Estimated by a model fitted to DFT

Task: estimate the surrogate r2SCAN+rVV10 result for LaSn3(110) with a Pt(110) overlayer.
Answer: W_sep 3.8 J/m^2

Q: What does surrogate r2SCAN+rVV10 give for Nb(110) bonded to α-silicon nitride-structured Si3N4(0001) (remark: this method failed its lab check)?
A: The W_sep is 3 J/m^2.

Task: estimate the surrogate r2SCAN+rVV10 result for LaRu2(110) with a Cu(100) overlayer.
Answer: W_sep 3.2 J/m^2

Task: estimate the surrogate r2SCAN+rVV10 result for R-3m KPrTe2(0001) on Fd-3m C(111).
Answer: W_sep 1 J/m^2

Q: What does surrogate r2SCAN+rVV10 give for InSb(110) with a Ca2SnO4(101) overlayer?
A: The W_sep is 0.7 J/m^2.

Q: What does surrogate r2SCAN+rVV10 give for Fe(110) bonded to zinc blende-structured BN(110) (remark: this method failed its lab check)?
A: The W_sep is 2.5 J/m^2.

Q: What does surrogate r2SCAN+rVV10 give for WN(0001) with a Pt(110) overlayer?
A: The W_sep is 6 J/m^2.

Task: estimate the surrogate r2SCAN+rVV10 result for ZnAl2Te4(100) with a MoP(0001) overlayer (remark: this method failed a lab check: work of separation).
Answer: W_sep 2.1 J/m^2

Task: estimate the surrogate r2SCAN+rVV10 result for Er2O2Se(0001) with a δ-NbN(100) overlayer (remark: this method failed a lab check: work of separation).
Answer: W_sep 2 J/m^2

Q: What does surrogate r2SCAN+rVV10 give for Li2S(111) with a K2PtCl6(111) overlayer?
A: The W_sep is 0.5 J/m^2.

Task: estimate the surrogate r2SCAN+rVV10 result for AlGaN2(010) [wurtzite (10-10)] with a W2C(111) overlayer (remark: this method failed a lab check: work of separation).
Answer: W_sep 3 J/m^2

Task: estimate the surrogate r2SCAN+rVV10 result for cubic CdS(110) with a ScAlN2(110) [wurtzite (10-10)] overlayer.
Answer: W_sep 1.3 J/m^2

Task: estimate the surrogate r2SCAN+rVV10 result for TaIr3(100) with an AuZn(100) overlayer.
Answer: W_sep 4.4 J/m^2

Q: What does surrogate r2SCAN+rVV10 give for Na(100) with a TiC(100) overlayer?
A: The W_sep is 0.9 J/m^2.

Q: What does surrogate r2SCAN+rVV10 give for SrS(100) with an InGaSb2(001) [zincblende (100)] overlayer?
A: The W_sep is 0.7 J/m^2.

Q: What does surrogate r2SCAN+rVV10 give for Al(001) on AlF3(10−10) (rhombohedral trifluoride structure) (remark: this method failed a lab check: a work of adhesion's change between two substrates)?
A: The W_sep is 0.3 J/m^2.

Q: What does surrogate r2SCAN+rVV10 give for BaZrO3(100) with a Ta4N5(100) overlayer (remark: this method failed a lab check: work of separation)?
A: The W_sep is 1.6 J/m^2.

Task: estimate the surrogate r2SCAN+rVV10 result for KI(100) with a Ti3InN(111) overlayer (remark: this method failed a lab check: work of separation).
Answer: W_sep 0.5 J/m^2

Q: What does surrogate r2SCAN+rVV10 give for Fm-3m Co(100) on P63/mmc Hf(0001)?
A: The W_sep is 4.8 J/m^2.

Task: estimate the surrogate r2SCAN+rVV10 result for PtCoO2(01-12) with a ScSb(100) overlayer.
Answer: W_sep 2.2 J/m^2

Q: What does surrogate r2SCAN+rVV10 give for NiAs(10-10) with a VRh3(100) overlayer?
A: The W_sep is 3.3 J/m^2.

Q: What does surrogate r2SCAN+rVV10 give for ThCl4(101) with a LiF(100) overlayer?
A: The W_sep is 0.3 J/m^2.

Q: What does surrogate r2SCAN+rVV10 give for Rb2O(110) with a NbTe4(100) overlayer (remark: this method failed a lab check: work of separation)?
A: The W_sep is 0.7 J/m^2.

Q: What does surrogate r2SCAN+rVV10 give for Fm-3m Li2Se(111) on I4/mcm RbN3(100)?
A: The W_sep is 0.4 J/m^2.